Learned estimates of DFT results for possibly hypothetical materials

CaAs2O4 (P1, no. 1), substitutional tin on the arsenic site (Sn_As) / ML-r²SCAN with HSE06 band edges (remark: further charges may be stable) / (0/-1) acceptor level above the valence band: 1.8 eV
Ca4P6O19 (P-1, no. 2), substitutional beryllium on the oxygen site (Be_O) / ML-HSE06 hybrid DFT (remark: further charges may be stable) / (0/-1) acceptor level above the valence band: 4.4 eV
Zn2Sr3Ba2Te2O5 (P-4m2, no. 115), tellurium vacancy (V_Te) / ML-r²SCAN with HSE06 band edges (remark: further charges may be stable) / (0/-1) acceptor level above the valence band: 2.2 eV
Al2MgTe4 (Pmm2, no. 25), substitutional cobalt on the magnesium site (Co_Mg) / ML-r²SCAN+rVV10 with HSE06 band edges (remark: further charges may be stable) / (0/-1) acceptor level above the valence band: 1.3 eV
MgSiP2 (I-42d, no. 122), phosphorus vacancy (V_P) / ML-DD-RSH-CAM (remark: further charges may be stable) / (0/-1) acceptor level above the valence band: 1.6 eV
LaSrSbTe (R3m, no. 160), substitutional oxygen on the antimony site (O_Sb) / ML-HSE06 hybrid DFT (remark: further charges may be stable) / (0/-1) acceptor level above the valence band: 1.2 eV
Be2GeSiAs4 (I-4), Sb on Ge's site / ML-r²SCAN with HSE06 band edges (remark: further charges may be stable) / (0/-1) acceptor level above the valence band: 1.5 eV
NbAg3S4 (P-43m, no. 215), substitutional fluorine on the sulfur site (F_S) / ML-r²SCAN+rVV10 with HSE06 band edges (remark: further charges may be stable) / (0/-1) acceptor level above the valence band: 2.0 eV
ZnCu2SiTe4 (I-42m, no. 121), tellurium vacancy (V_Te) / ML-DD-RSH-CAM (remark: further charges may be stable) / (0/-1) acceptor level above the valence band: 0.9 eV
ZnCu2GeS4 (I-42m, no. 121), substitutional nitrogen on the sulfur site (N_S) / ML-r²SCAN with HSE06 band edges (remark: further charges may be stable) / (0/-1) acceptor level above the valence band: 0.5 eV
Sr3IrC3N3 (P63/m, no. 176), carbon vacancy (V_C) / ML-r²SCAN with HSE06 band edges (remark: further charges may be stable) / (0/-1) acceptor level above the valence band: 0.7 eV
Ga2O3 (C2/m), Be on Ga's site / ML-PBE0 (remark: further charges may be stable) / (0/-1) acceptor level above the valence band: 1.6 eV
SbI3 (R-3), Au on Sb's site / ML-HSE06 hybrid DFT (remark: further charges may be stable) / (0/-1) acceptor level above the valence band: 0.8 eV
Li8N2Se (I41md, no. 109), substitutional carbon on the nitrogen site (C_N) / ML-r²SCAN with HSE06 band edges (remark: further charges may be stable) / (0/-1) acceptor level above the valence band: 2.1 eV
ScGa3O6 (R-3, no. 148), interstitial scandium (Sc_i) / ML-r²SCAN with HSE06 band edges (remark: further charges may be stable) / (0/-1) acceptor level above the valence band: 5.2 eV
GaTeBr (Pnnm), Br vacancy / ML-HSE06 hybrid DFT (remark: further charges may be stable) / (0/-1) acceptor level above the valence band: 1.6 eV
InScO3 (R32, no. 155), substitutional nitrogen on the oxygen site (N_O) / ML-r²SCAN with HSE06 band edges (remark: further charges may be stable) / (0/-1) acceptor level above the valence band: 2.2 eV
Sr3HgF8 (Pm-3m, no. 221), interstitial fluorine (F_i) / ML-r²SCAN with HSE06 band edges (remark: further charges may be stable) / (0/-1) acceptor level above the valence band: 1.6 eV
Ca3TiSi2O9 (P21/c), Al on Ti's site / ML-HSE06 hybrid DFT (remark: further charges may be stable) / (0/-1) acceptor level above the valence band: 1.2 eV
IrAsN3 (P21/c, no. 14), interstitial arsenic (As_i) / ML-HSE06 hybrid DFT (remark: further charges may be stable) / (0/-1) acceptor level above the valence band: 1.3 eV
Li2ZnSiS4 (P-1), N on Li's site / ML-r²SCAN+rVV10 with HSE06 band edges (remark: further charges may be stable) / (0/-1) acceptor level above the valence band: 2.6 eV
BaZn2(AsO4)2 (P21/c), Zn on Ba's site / ML-r²SCAN with HSE06 band edges (remark: further charges may be stable) / (0/-1) acceptor level above the valence band: 4.8 eV
Ga2S3 (Imm2, no. 44), substitutional phosphorus on the sulfur site (P_S) / ML-r²SCAN with HSE06 band edges (remark: further charges may be stable) / (0/-1) acceptor level above the valence band: 0.7 eV
Sn2RhCoTa2 (Pm, no. 6), substitutional titanium on the tantalum site (Ti_Ta) / ML-r²SCAN with HSE06 band edges (remark: further charges may be stable) / (0/-1) acceptor level above the valence band: 0.1 eV